ML-r2SCAN meta-GGA predicts that the (01-12) surface of LaCo2Ni [R3m] has a surface energy γ of 1.51 J/m².
ML-r2SCAN meta-GGA gives the (130) surface of Sr2LiCa2InGe6 [Fmmm] a surface energy γ of 0.64 J/m².
ML-r2SCAN+rVV10 gives a-(Ga0.53Al0.47)2O3 (remark: a learned potential made the glass) a dens. of 4.32 g/cm3.
ML-r2SCAN+rVV10 predicts that Rb5CuO3 [Immm] has an electron effective mass of 0.79 m₀.
ML-r2SCAN meta-GGA gives La2MgPtO6 [R-3] (remark: without LO-TO splitting) a highest phonon wavenumber at q = 0 (without LO–TO splitting) of 696 cm^-1.
ML-r2SCAN with HSE06 band edges gives substitutional zirconium on the germanium site (ZrGe) in ZnGeAsP [I212121] (in the growth limit that most favours this defect) (remark: further charges may be stable) a formation energy ΔEf with the Fermi level at the center of the bandgap of 1.97 eV.
ML-r2SCAN meta-GGA predicts that Mn at infinite dilution in ruthenium [P63/mmc] has a heat of solution with respect to the pure elemental solute of 0.14 eV.
ML-r2SCAN meta-GGA predicts that Ti3GaN [Cmcm] has an electrical resistivity at 300 K of 29.4 uOhm cm.